Learned estimates of DFT results for real and hypothetical materials.

We ran ML-r2SCAN+rVV10 on the (131) surface of In₂ZrF₆ (C2/m) and found that its ionization energy is 5.6 eV. When the (10-10) surface of Na11N4H (P63mc) is calculated with ML-r²SCAN, the ionization energy is 2.2 eV.